Surrogate-model predictions

We ran ML-estimated r²SCAN+rVV10 on the PdHg (101) [P4/mmm]/KLuS₂ (101̄1) [R3̄m] interface (remark: this method failed a lab check: work of separation) and found that its ideal work of separation is 0.5 J/m².